# A fitted model's guesses for materials that may not exist

With ML-r2SCAN, we obtain for Ca<sub>4</sub>O<sub>24</sub>RhSr<sub>8</sub>Ti<sub>3</sub> (Pmn2<sub>1</sub>, orthorhombic) an ε<sub>∞</sub> of 5.37. With ML-r²SCAN and r²SCAN+rVV10, we obtain for Be<sub>3</sub>MgTe<sub>4</sub> (P-43m, cubic) an ε<sub>∞</sub> of 6.45. With ML-r2SCAN, we obtain for YScSe3 (Pnma) a r2SCAN high-frequency relative permittivity of 8.3. With ML-HSE06, we obtain for Zr7AlCr4O22 (P1) an ε<sub>∞</sub> of 5.17. Calculations on GeO<sub>16</sub>Th<sub>7</sub> (C2/m, monoclinic) with ML-r2SCAN yield a r2SCAN high-frequency relative permittivity of 4.40. With ML-HSE06, we obtain for O<sub>9</sub>Sr<sub>8</sub> (Pmma, orthorhombic) an ε<sub>∞</sub> of 3.27. Calculations on Ba<sub>2</sub>GeS<sub>2</sub>Te<sub>2</sub> (P2<sub>1</sub>/m, monoclinic) with ML-HSE06 yield an ε<sub>∞</sub> of 5.79. With ML-r2SCAN, we obtain for GdIn<sub>3</sub>O<sub>6</sub> (P2<sub>1</sub>/c, monoclinic) a r2SCAN high-frequency relative permittivity of 4.48. Calculations on luzonite-type Ga<sub>3</sub>InN<sub>4</sub> with ML-HSE06 yield an ε<sub>∞</sub> of 5.63. Calculations on CaMnCuBr2Cl6 (R3) with ML-HSE06 yield an ε<sub>∞</sub> of 4.52. Calculations on Li<sub>2</sub>O<sub>7</sub>Ra<sub>3</sub> (I4/mmm, tetragonal) with ML-r2SCAN yield an ε<sub>∞</sub> of 3.87. With ML-r2SCAN, we obtain for Lu<sub>4</sub>O<sub>9</sub>Ra<sub>3</sub> (R-3, rhombohedral) an ε<sub>∞</sub> of 4.09. With ML-r2SCAN, we obtain for BaCdO<sub>8</sub>Zn<sub>6</sub> (Cmmm, orthorhombic) an ε<sub>∞</sub> of 4.68. With ML-r2SCAN, we obtain for layered double perovskite CuLa<sub>2</sub>O<sub>6</sub>Sn a r2SCAN high-frequency relative permittivity of 5.34. With ML-r2SCAN, we obtain for Y3BiSe6 (P21/m) a r2SCAN high-frequency relative permittivity of 8.8. Calculations on O<sub>6</sub>PtTa<sub>2</sub> (P4<sub>2</sub>, tetragonal) with ML-r2SCAN yield an ε<sub>∞</sub> of 6.69. With ML-HSE06, we obtain for F<sub>6</sub>GeTi (P1, triclinic) an ε<sub>∞</sub> of 2.55. Calculations on Al<sub>2</sub>Ba<sub>2</sub>GeO<sub>7</sub> (P2<sub>1</sub>, monoclinic) with ML-r2SCAN yield an ε<sub>∞</sub> of 3.00. Calculations on MgSiO3 (Pbcn) with ML-r2SCAN yield an ε<sub>∞</sub> of 2.65. Calculations on Y11CrW12O48 (P2/m) with ML-r2SCAN yield an ε<sub>∞</sub> of 5.39. Calculations on SrTe<sub>2</sub> (Pa-3, cubic) with ML-r2SCAN yield a r2SCAN high-frequency relative permittivity of 5.88. With ML-HSEsol, we obtain for BaPbZr2Se2S4 (Pmn21) an ε<sub>∞</sub> of 8.7. With ML-r2SCAN, we obtain for CdLaSSb (P3m1, trigonal) a r2SCAN high-frequency relative permittivity of 10.2. With ML-r²SCANh, we obtain for CdSiN2 (I-42d) an ε<sub>∞</sub> of 5.14. Calculations on BaMn3FeF11 (P63) with ML-r²SCAN and HSE06 yield an ε<sub>∞</sub> of 2.43. Calculations on BiY3Sc4O12 (Pm) with ML-r2SCAN yield an ε<sub>∞</sub> of 4.75. With ML-r²SCAN and r²SCAN+rVV10, we obtain for Sr4Ca12Sb4As3PO4 (P-3m1) an ε<sub>∞</sub> of 7.22. Calculations on B<sub>4</sub>NdO<sub>12</sub>Y<sub>3</sub> (R32, rhombohedral) with ML-HSE06 yield an ε<sub>∞</sub> of 3.06. With ML-r²SCAN+U and HSE06, we obtain for Y<sub>2</sub>Mn(H<sub>2</sub>P<sub>2</sub>O<sub>7</sub>)<sub>2</sub>·2H<sub>2</sub>O (P-1, triclinic) an ε<sub>∞</sub> of 2.61. With ML-r2SCAN, we obtain for ErSbPbO5 (C2/m) an ε<sub>∞</sub> of 4.65. With ML-r²SCAN and r²SCAN+rVV10, we obtain for AsBa<sub>2</sub>Cu (Fm-3m, cubic) an ε<sub>∞</sub> of 16.9. Calculations on BrIPb (Pnma, orthorhombic) with ML-HSE06 yield an ε<sub>∞</sub> of 6.30.